Values estimated by a neural network for real and hypothetical materials (not calculations)

Task: estimate the ML-r2SCAN result for BaGa₂Mg₂N₄ (Cm).
Answer: largest clamped film e31f 0.40 C/m²

Task: estimate the ML-r2SCAN+U and HSE06 result for Fe₄MnO₈Zn (F-43m).
Answer: largest clamped film e31f 0.068 C/m²

Task: estimate the ML-r2SCAN+rVV10 and r2SCAN result for Eu4OBr6 (P63mc).
Answer: largest clamped film e31f 0.134 C/m²

Q: What does ML-r2SCAN+U and HSE06 give for CoHf₃O₃₆P₃Sr₉Ti₆ (P3m1)?
A: The largest clamped film e31f is 1.05 C/m².

Q: What does ML-r2SCAN give for Bi8Ga16MoS31 (P1)?
A: The largest clamped film e31f is 0.37 C/m².

Q: What does ML-r2SCAN+rVV10 and r2SCAN give for ordered Ga₀.₈₇₅Al₀.₁₂₅As (F-43m)?
A: The largest clamped film e31f is 0.220 C/m².

Task: estimate the ML-r2SCAN result for AlHfO₆Sb (P4₂nm).
Answer: largest clamped film e31f 0.340 C/m²

Task: estimate the ML-r2SCAN result for La₄O₄SSe₂ (Amm2).
Answer: largest clamped film e31f 1.95 C/m²